Estimated by a model fitted to DFT

tetragonal SrCu₂O₂ (100)/orthorhombic PdF₄ (010) by estimated r2SCAN+rVV10 => work of separation 3.4 J/m²
hexagonal Pm (0001)/cubic ThTe (110) by estimated r2SCAN+rVV10 => work of separation 1.9 J/m²
cubic MgAg (111)/cubic NbC (100) by estimated r2SCAN+rVV10 => work of separation 1.7 J/m²
P-3m1 SiTe2(01-11) on F-43m NiMnSb(100) by estimated r2SCAN+rVV10 => work of separation 1.9 J/m²
cubic TbZn (110)/cubic CsAu (100) by estimated r2SCAN+rVV10 (remark: this method failed a lab check: work of separation) => work of separation 1.1 J/m²
trigonal Nd₂O₂Se (0001)/cubic KMgF₃ (100) by estimated r2SCAN+rVV10 => work of separation 0.8 J/m²
GaSe (0001) (P6₃/mmc)/trigonal MgI₂ (01-11) by estimated r2SCAN+rVV10 => work of separation 0.2 J/m²
hexagonal Ta₂GaC (0001)/hexagonal Hf₅Ge₃ (10-11) by estimated r2SCAN+rVV10 => work of separation 3.9 J/m²
tetragonal TaRu (101)/tetragonal WSi₂ (101) by estimated r2SCAN+rVV10 => work of separation 4.4 J/m²
trigonal PtSe₂ (0001)/hexagonal LiO (10-12) by estimated r2SCAN+rVV10 (remark: this method failed a lab check: work of separation) => work of separation 0.4 J/m²
Fm-3m ThN(100) on Fm-3m InTe(111) by estimated r2SCAN+rVV10 => work of separation 1.7 J/m²
Fd-3m LiZn(111) on Pbcm PbO(100) by estimated r2SCAN+rVV10 (remark: this method failed a lab check: work of separation) => work of separation 0.5 J/m²